Surrogate-model predictions

Crystal & System & Theory & Remark & Transition level above valence band (0/-2) [eV] \\
\hline
zinc-blende AlAs & As_i interstitial next to an As interstitial & estimated HSE06 & shallow levels aren't counted & 1.73 \\